Crystal & Space group & System & Theory & Remark & Acceptor ionization energy (-/0) [eV] \\
\hline
SrZn₃Se₄ & P-43m, cubic & antisite Se on the Zn sublattice & ML-HSE06 & further charges may be stable & 1.54 \\
PdO₂ & Pnnm, orthorhombic & vanadium substitutional on Pd & ML-HSE06 & further charges may be stable & 1.17 \\
Ba₃Sr₄O₇ & Immm, orthorhombic & Cs substitutional on Ba & ML-DD-RSH-CAM & further charges may be stable & 1.54 \\
V₂In₂Cu₂SiS₁₁ & I-4, tetragonal & S vacancy & ML-r²SCAN+rVV10 with HSE06 band edges & further charges may be stable & 1.46 \\